Calculated results with some random noise added

We ran approximate HSE06 on the Nb-on-Hf substitution adjacent to the F interstitial in monoclinic HfO2 (remark: Nb_Hf–F_i can rearrange into a lower defect) and found that its ε(-1/-2) referenced to the valence band edge is 4.81 eV.
We ran approximate HSE06 on a nearest-neighbor pair of a C atom at an interstitial site and Sn on the C site in diamond (C) (remark: Sn_C–C_i(-1) may not be converged; Sn_C–C_i(-2) may not be converged) and found that its transition level above valence band (-1/-2) is 5.34 eV.
When a complex of O replacing a N atom and interstitial H in bulk hexagonal BN is calculated with approximate HSE06, the +1/0 ionization level above the VBM is 0.72 eV.
We ran approximate HSE06 on Zn substituting for Si adjacent to substitutional Se on the Si site in silicon and found that its location of ε(+1/0) above the valence band edge is -0.13 eV.